Output of a DFT surrogate for known or invented materials (not simulated directly).

crystal  symmetry  functional  direct-transition absorption onset at α = 1 × 10⁴ cm⁻¹ [eV]
NaZn<sub>2</sub>As<sub>3</sub>O<sub>8</sub>  #12  ML-r²SCAN+U shifted to the HSE06 gap  5.0